According to ML-r²SCAN, MoMg in Imma has a states at Fermi level of 0.484 per eV per atom.

At the ML-r²SCAN level, Hg2Al2Hf9N6 in P-3m1 shows a states at Fermi level of 0.283 per eV per atom.

At the ML-r2SCAN+rVV10 level, Zn4As2Se in C2 (temperature: 300 K) shows a heat capacity weighted anharmonic linewidth percent of frequency of 5.00.

According to ML-r2SCAN shifted to the HSE06 gap+SOC, PbNa4F6 in R-3c has a refractive index at long wavelengths of 1.545.